Machine-learning estimates, not calculations

orthorhombic AuSn$_{4}$ (010) on a tetragonal Sr$_{2}$Nb$_{5}$O$_{9}$ (001) substrate by estimated r²SCAN+rVV10 -> work of separation 1.01 J/m²